Approximate values: calculated results with some random noise added.

The approximate r2SCAN meta-GGA result for the E<sub>bind</sub> of the vacancy-impurity complex (attractive if > 0) of Vac<sub>Ag</sub>-mediated Sn<sub>Ag</sub> diffusion in fcc Ag (Fm-3m, no. 225) is about 0.22 eV.
With exchange and correlation described by approximate r2SCAN meta-GGA, the E<sub>bind</sub> of the vacancy-impurity complex (attractive if > 0) for Zn migration by the vacancy mechanism in Au (Fm-3m, fcc, on Au's site, paired with a vacancy of Au) is about 0.10 eV.
Approximate r2SCAN meta-GGA puts the E<sub>bind</sub> of the vacancy-impurity complex (attractive if > 0) for Vac<sub>Ru</sub>-mediated Ta<sub>Ru</sub> diffusion in hcp Ru (P6<sub>3</sub>/mmc, no. 194) at 0.21 eV.
In the case of Vac<sub>Rh</sub>-mediated Ag<sub>Rh</sub> diffusion in fcc Rh (Fm-3m, no. 225), the E<sub>bind</sub> of the vacancy-impurity complex (attractive if > 0) from approximate r2SCAN meta-GGA is 0.17 eV.
We report the approximate r2SCAN meta-GGA E<sub>bind</sub> of the vacancy-impurity complex (attractive if > 0) for Ag migration by the vacancy mechanism in Ti (P63/mmc, hcp, on Ti's site, paired with a vacancy of Ti) as about 0.0 eV.
Density functional theory with approximate r2SCAN meta-GGA puts the E<sub>bind</sub> of the vacancy-impurity complex (attractive if > 0) for Vac<sub>Rh</sub>-mediated Ag<sub>Rh</sub> diffusion in fcc Rh (Fm-3m, no. 225) at 0.20 eV.
